{"formula": "KLiCaSiO4", "sg": "Cc", "xc": "ML-r2SCAN meta-GGA", "formation enthalpy [eV atom⁻¹]": -2.81}
{"formula": "hexagonal Ta4AlC3(0001)/cubic HfB12(110) stack, lattice match 3", "xc": "ML-r2SCAN+rVV10", "remark": "this method failed a lab check", "ideal work of separation (W_sep) [J m-2]": 5.23}
{"formula": "interface between TiN(001) and B2O3(01−11)", "xc": "ML-r2SCAN+rVV10", "remark": "this method failed a lab check", "separation work [J m-2]": 0.40}
{"formula": "MoSbAsSe2", "sg": "#29", "xc": "ML-r2SCAN meta-GGA", "high-frequency dielectric constant ε_∞ (r2SCAN)": 15.9}
{"formula": "SrHf0.75Ti0.25O3/Ba0.5Sr0.5ZrO3 on Ba0.5Ca0.5Zr0.5Hf0.5O3(001)", "xc": "an ML model of a dielectric-dependent hybrid+SOC", "remark": "this method failed a lab check", "valence band offset (SrHf0.75Ti0.25O3 relative to Ba0.5Sr0.5ZrO3) [eV]": 0.21}
{"formula": "SrScMgPt2", "sg": "#119", "xc": "ML-r2SCAN meta-GGA", "G [GPa]": 27.4}
{"formula": "Ba4Sb2Se", "sg": "Pnma", "case": "neutral Se vacancy, Se-rich", "xc": "ML-r2SCAN meta-GGA", "E_f [eV]": 4.92}
{"formula": "K2Sn(SeO4)2·2H2O", "sg": "#2", "xc": "ML-r2SCAN+U and HSE06", "high-frequency relative permittivity": 2.56}